Machine-learning estimates, not calculations

[surrogate r2SCAN+rVV10] cubic LaSe (100)/hexagonal MgB2 (10-11) interface: work of separation = 1.31 J/m²